Task: estimate the ML-DFT-r2SCAN result for SrCa₂P₂O₈ (space group R3̄) (at 300 K).
Answer: isochoric heat capacity per unit volume 2.39 MJ/(m³ K)

Q: What does ML-r2SCAN+rVV10 give for LaGa7Te9Se3 (space group C2) (at 300 K)?
A: The isochoric heat capacity per unit volume is 1.28 MJ/(m³ K).

Q: What does ML-r2SCAN+rVV10 give for Cs3Cu2Cl7 (space group Ccce) (at 300 K)?
A: The isochoric heat capacity per unit volume is 1.42 MJ/(m³ K).

Q: What does ML-r2SCAN+U give for CrPbVO6 (space group P63) (at 300 K)?
A: The isochoric heat capacity per unit volume is 2.67 MJ/(m³ K).

Q: What does ML-DFT-r2SCAN give for ZnBe3O4 (space group I-42m) (at 300 K)?
A: The isochoric heat capacity per unit volume is 3.09 MJ/(m³ K).

Q: What does ML-r2SCAN+U give for TaSnTeO₆ (space group P4₂nm) (at 300 K)?
A: The isochoric heat capacity per unit volume is 2.47 MJ/(m³ K).

Q: What does ML-r2SCAN+U give for MgFeP₂O₆ (space group P1̄) (at 300 K)?
A: The isochoric heat capacity per unit volume is 2.45 MJ/(m³ K).

Q: What does ML-DFT-r2SCAN give for LuHfTaN₄ (space group P2₁/c) (at 300 K)?
A: The isochoric heat capacity per unit volume is 2.60 MJ/(m³ K).

Task: estimate the ML-DFT-r2SCAN result for Zn₂YbBiO₆ (space group R3̄) (at 300 K).
Answer: isochoric heat capacity per unit volume 2.75 MJ/(m³ K)

Task: estimate the ML-DFT-r2SCAN result for CaBi2O6 (space group P42/mnm) (at 300 K).
Answer: isochoric heat capacity per unit volume 2.36 MJ/(m³ K)

Task: estimate the ML-DFT-r2SCAN result for Li₃Nd(BO₃)₂ (space group P1̄) (at 300 K).
Answer: isochoric heat capacity per unit volume 2.66 MJ/(m³ K)

Task: estimate the ML-DFT-r2SCAN result for NaIrF₅ (space group Pmn2₁) (at 300 K).
Answer: isochoric heat capacity per unit volume 2.53 MJ/(m³ K)